Approximate values from a learned model for materials that may not exist.

ML-RPBE gives a (3 1 -2) slab of Ti5N4 (C2/m, monoclinic) a RPBE adsorption energy of N of -2.48 eV. ML-r2SCAN gives Zn2Cd15In16Ni6 (Pbam, orthorhombic) a predicted bandgap energy of 0.00 eV. ML-r2SCAN+rVV10 gives a-H23N31Si46 (density 2.407 g/cm³) (remark: a learned potential made the glass) an elastic modulus of 130 GPa. ML-r2SCAN+rVV10 gives a-SnO2–In2O3–TiO2–ZrO2 (73.8 mol% SnO2, 7 mol% In2O3, 13.9 mol% TiO2, 5.3 mol% ZrO2) (remark: a learned potential made the glass) a mass density ρ_m of 6.27 g/cm³. ML-r2SCAN gives KPrO2 (I41/amd, tetragonal) a hole effective mass of 1.67 m₀. ML-r2SCAN gives a (11-21) slab of La2S3 (P-62m, hexagonal) a surface formation energy of 0.68 J/m². ML-r2SCAN gives a Ti3Pd5 contact to Si (111), with Sb segregation an energy per unit interface area of 0.02 J/m². ML-r2SCAN predicts that Ga3Al8 (C2/m, monoclinic) (remark: without LO-TO splitting) has a highest-frequency Γ mode without LO–TO splitting of 333 cm⁻¹. ML-r2SCAN+rVV10 gives a (1 0 3) slab of CrAsTe4 (P2/m, monoclinic) a work function φ of 5.07 eV. ML-r2SCAN on a learned potential's paths predicts that diffusion of interstitial fluorine in Fr3Sr2F7 (I4/mmm, tetragonal) (ion charge: -1, path: the easiest) has an activation energy for migration of 0.38 eV. ML-r2SCAN predicts that a WN contact to 6H-SiC (000-1) has an energy per unit interface area of -0.76 J/m². ML-HSE06 gives Ni2Rh2O5 (P1, triclinic) a predicted bandgap energy of 2.48 eV.